Estimated by a model fitted to DFT

At the estimated r2SCAN+rVV10 level, P3̄c1 Mg₄Nb₂O₉(0001) covered by P6₃/mmc NbSe₂(0001) (remark: this method failed a lab check: work of separation) shows a work of separation per unit area of 0.6 J m-2. At the estimated r2SCAN+rVV10 level, R3̄ CaSnO₃(0001) covered by P6₃/mmc MoTe₂(0001) shows a work of separation per unit area of 0.35 J m-2. According to estimated r2SCAN+rVV10, Pm3̄m BaSnO₃(110) covered by Fm3̄m Pt(100) (remark: this method failed a lab check: work of separation) has a work of separation per unit area of 1.87 J m-2. According to estimated r2SCAN+rVV10, Pm3̄n W(100) covered by P6₃/mmc Mg(0001) has a work of separation per unit area of 2.87 J m-2. At the estimated r2SCAN+rVV10 level, F4̄3m TiNiSn(100) covered by P4/nmm LaSF(001) shows a work of separation per unit area of 2.13 J m-2. At the estimated r2SCAN+rVV10 level, Pnma P2O5(100) on Pnna SnWO4(010) shows a work of separation per unit area of 0.21 J m-2. According to estimated r2SCAN+rVV10, Pnma NiSi(001) on R3m InSe(0001) (remark: this method failed a lab check: work of separation) has a work of separation per unit area of 0.46 J m-2. At the estimated r2SCAN+rVV10 level, R3̄ CaPtF₆(011̄2) covered by Fd3̄m Mg₂GeO₄(111) shows a work of separation per unit area of 1.44 J m-2. At the estimated r2SCAN+rVV10 level, P6₃/mcm Y₅Si₃(0001) covered by P3̄m1 Sb₂Te(0001) shows a work of separation per unit area of 2.28 J m-2. According to estimated r2SCAN+rVV10, P63/mmc Hf(0001) on Pm-3m NiAl(110) has a work of separation per unit area of 3.96 J m-2. At the estimated r2SCAN+rVV10 level, P6₃22 Ni₃N(0001) covered by Pm3̄m YbHg(111) shows a work of separation per unit area of 2.88 J m-2. At the estimated r2SCAN+rVV10 level, F4̄3m ZnS(111)A covered by Pm3̄m Ba₃SnO(111) (remark: this method failed a lab check: work of separation) shows a work of separation per unit area of 1.58 J m-2.